crystal, space group, theory, refractive index at 589 nm (along c)
Tm2SiAt2, R-3m, ML-r2SCAN+rVV10 shifted to the HSE06 gap, 3.25
GaCaAs, P3m1, ML-r2SCAN+rVV10 shifted to the HSE06 gap, 4.14
Fe2O5, Pmmn, ML-r2SCAN+U+rVV10 shifted to the HSE06 gap, 2.91
VPbRbO4, Pnma, ML-r2SCAN shifted to the HSE06 gap, 2.08
Zr2PaK3O8, P-3m1, ML-r2SCAN shifted to the HSE06 gap, 1.82
VZr3LiBa6O15, I4/mmm, ML-r2SCAN shifted to the HSE06 gap, 2.15
ordered NaZn0.5Cd0.5Br3, R3, ML-r2SCAN+rVV10 shifted to the HSE06 gap, 1.94
Fe2CdTe4, I-42m, ML-r2SCAN shifted to the HSE06 gap, 3.92
Gd2(CN2)NBr, Cmmm, ML-r2SCAN shifted to the HSE06 gap, 2.33
InNa2K3Se4, P21, ML-r2SCAN shifted to the HSE06 gap, 2.15
LaPdTaO6, P-42m, ML-r2SCAN shifted to the HSE06 gap, 2.46
PbO, Pbcm, ML-r2SCAN+rVV10 shifted to the HSE06 gap, 2.67
BaZn14CoO16, P31m, ML-r2SCAN+U shifted to the HSE06 gap, 2.02
URhNa2F8, Pmmm, ML-r2SCAN+U shifted to the HSE06 gap, 1.66
RuLaBa2O6, P-3m1, ML-r2SCAN shifted to the HSE06 gap, 2.38
CaK2Cl4, Cmmm, ML-r2SCAN+rVV10 shifted to the HSE06 gap, 1.58